According to ML-r2SCAN meta-GGA, YNiBi2 in P4/nmm has a density ρ of 9.7 g/cm^3.